Machine-learning estimates, not calculations

* Fm-3m Co(100) on P-3m1 SrMg2As2(0001): surrogate r2SCAN+rVV10 (remark: this method failed a lab check: work of separation) work of interfacial separation 1.44 J/m^2
* P63/mcm Zr5Si3(10-10) on P63/mmc Mo2GaC(0001): surrogate r2SCAN+rVV10 work of interfacial separation 4.97 J/m^2
* Hf₅Al₃N(10-10) [P6₃/mcm]/Pd₄Se(100) [P-42₁c] junction: surrogate r2SCAN+rVV10 work of interfacial separation 4.77 J/m^2
* Mo₃Ge(111) [Pm-3n]/ZnAl₂S₄(111) [Fd-3m] junction: surrogate r2SCAN+rVV10 (remark: this method failed a lab check: work of separation) work of interfacial separation 2.6 J/m^2
* Co(10-11) [P6₃/mmc]/NiSi₂(111) [Fm-3m] junction: surrogate r2SCAN+rVV10 work of interfacial separation 3.49 J/m^2
* Ti₅Se₄(110) [I4/m]/Si(100) [Fd-3m] junction: surrogate r2SCAN+rVV10 (remark: this method failed a lab check: work of separation) work of interfacial separation 1.21 J/m^2
* Ce(001)/N-terminated MoN(11−20) interface: surrogate r2SCAN+rVV10 (remark: this method has passed no lab check, and failed one on pairs that react) work of separation (WoS) 3.46 J/m^2
* HoS(100) [Fm-3m]/Ti₂C(100) [Fd-3m] junction: surrogate r2SCAN+rVV10 work of interfacial separation 1.8 J/m^2